# Properties predicted by machine learning (not first-principles results)

Calculations on Mg3PdGa in I4/m with ML-r2SCAN yield an Im ε_inter at ħω = 3 eV of 8.4. Calculations on orthorhombic scandium selenide Sc3Se in #62 with ML-r2SCAN yield an Im ε_inter at ħω = 3 eV of 8.8. With ML-r2SCAN, we obtain for tetragonal gadolinium manganese silicide GdMn2Si2 in #139 an Im ε_inter at ħω = 3 eV of 13.6. Calculations on tetragonal Ca4PdAl intermetallic in #123 with ML-r2SCAN yield an Im ε_inter at ħω = 3 eV of 3.97.